These calculated values have been blurred a little, so none is exact

formula  symmetry  case  method  migration barrier (within the (0 0 1) plane) [eV]
GaN  P63mc  Sc on Ga moving with a neighbouring V_Ga in the -3 charge state, wurtzite  approximate HSE06  2.24